These notes report only estimates from a machine-learned model of what the named methods would give, not calculations or measurements. Some random noise has been added.

Density functional theory with ML-r2SCAN meta-GGA puts the segregation energy (best interface site versus semiconductor bulk, negative values favour pile-up) for Al on the Si sublattice at an interface site in the CaGe2 (CaSi2 type)/Si (111) stack (remark: an idealized interface) at -0.25 eV.
The ML-r2SCAN+rVV10 number for the work of separation (relaxed, with the impurity staying on whichever surface gives the lower energy) of RuAl (110) deposited over a sheet density of 3.7e14 C atoms per cm² on ReB2 (10-10) (rhenium diboride type) (remark: this method has passed no lab check, and failed one on pairs that react) is 4.0 J m-2.
The predicted pair binding energy (energy cost of separating the pair) for neutral defects for Pd on the Ti site adjacent to Si on the O site in anatase (TiO2), using ML-HSE06 hybrid DFT, is about 3.7 eV.
The table lists the ML-r2SCAN meta-GGA film-substrate work of separation (including relaxation, with the impurity remaining on the surface where it is more stable) for the Bi (0001)/Pd2Si (0001) (Fe2P type) stack with C at 1.89 monolayer coverage between the layers (remark: not checked against measurements) as 0.39 J m-2.
For the N_Si substitutional defect at the interface between Er5Si3 and Si (111) (remark: an idealized interface), the ML-r2SCAN meta-GGA interface segregation energy (referenced to the dopant inside the semiconductor, negative if the best interface site attracts it) is -2.19 eV.
